formula	symmetry	case	method	E_surf [J m⁻²]
AuCoO₂(100) surface	Cmmm	-	ML-r2SCAN+rVV10	1.03
Li6Sn8SbCl24	C2/c	(11-1) surface	ML-r²SCAN	0.10